tetragonal Si3Ge(112) [diamond structure (110)] deposited on c-BN(100) / ML-r2SCAN+rVV10 with HSE06 band edges / valence offset (film less substrate): 2.4 eV
CsCuZnGeS4 (Pc), (010) surface / an ML model of the study of adsorption in HSE06+D4 (starting from r2SCAN's structures) / adsorption energy of CO by HSE06+D4: -0.5 eV
NaYMo2O8 (I-4), neutral O vacancy, O-rich / ML-DFT (r2SCAN) / formation energy: 4.9 eV
Ta3Mn deposited on a-ZrO2 / ML-DFT (r2SCAN) (remark: a learned potential made the glass) / unrelaxed work of separation: 3.6 J/m²
Co (Fm-3m), dilute Zr solute / ML-DFT (r2SCAN) / heat of solution from its element: 0.3 eV
LiAu15B24 (P3m1, #156) / ML-DFT (r2SCAN) / bulk modulus: 153 GPa
amorphous In54Ga22Al12Te12 oxide / ML-r2SCAN+rVV10 (remark: a learned potential made the glass) / Young's modulus: 102 GPa
Ca2NF (Fd-3m), Cu on Ca's site, in the growth that favours it most / ML-r2SCAN with HSE06 band edges (remark: further charges may be stable) / formation energy with Fermi level in mid gap: 1.7 eV
Y6TaIn3CuAu2 (P4/mmm, #123), (111)-oriented surface / ML-RPBE / adsorption energy of H by RPBE: -0.8 eV
NiSn2O5 (Cc, #9), at 300 K / ML-r2SCAN+U / isotopically pure lattice thermal conductivity: 11 W/(m K)
Ga0.31Se0.18S0.51 glass / ML-r2SCAN+D3 (remark: a learned potential made the glass) / estimated gap without tail states: 1.8 eV
HgIn2Te4 (I-42m) / ML-hybrid DFT (HSE06) / estimated band gap: 1.1 eV
L21 Co2CrGe / ML-DFT (r2SCAN) / formation energy: -0.1 eV per atom
Si0.49Sr0.41Mg0.1O1.49 glass / an ML model of a learned potential / density: 3.4 g/cm³
Fm-3m Ni(110) on R-3m CdCN2(01-12) / ML-r2SCAN+rVV10 with HSE06 band edges (remark: this method failed a lab check) / electron barrier: 1.8 eV